TiSi on a 3C-SiC (110) substrate
functional: ML-r2SCAN with HSE06 band edges
remark: this method failed a lab check
n-type SBH: 0.41 eV

ZrVSi on a 3C-SiC (100) substrate
functional: ML-r2SCAN with HSE06 band edges
remark: this method failed a lab check
n-type SBH: 0.39 eV

ScIr2 on a Ge (110) substrate
functional: ML-r2SCAN with HSE06 band edges
remark: this method failed a lab check
n-type SBH: 0.48 eV

TaPt3 on a Si (100) substrate, with segregated Cl
functional: ML-r2SCAN with HSE06 band edges
remark: this method failed a lab check
n-type SBH: 0.58 eV

RhSn on InAlAs2(110)
functional: ML-r2SCAN with HSE06 band edges
remark: this method failed a lab check
n-type SBH: 0.59 eV

Rh2Sn on a c-BN (001) substrate
functional: ML-r2SCAN with HSE06 band edges
remark: this method failed a lab check
n-type SBH: 3.68 eV

Ni5Ga3 on a Ge (100) substrate
functional: ML-r2SCAN with HSE06 band edges
remark: this method failed a lab check
n-type SBH: 0.57 eV

V on an α-Ga2O3 (0001) substrate
functional: ML-r2SCAN with HSE06 band edges
remark: this method failed a lab check
n-type SBH: -0.01 eV